Properties predicted by machine learning:

ML-DFT-PBEsol run on tetragonal InPt₄Zn₃ (I4/mmm, tetragonal), neutral In-site vacancy (VIn), In-rich conditions finished: defect formation energy = 1.3 eV
ML-DFT-r2SCAN run on orthorhombic As₂CoLa₃ (Pnma, orthorhombic) finished: shear modulus = 33 GPa
ML-DFT-r2SCAN run on tetragonal Ca₄GeS₅ (I4, tetragonal) finished: hole mass = 1.1 m_e
ML-DFT-r2SCAN run on monoclinic GaN₅Zr₃ (Cm, monoclinic) finished: shear modulus = 89 GPa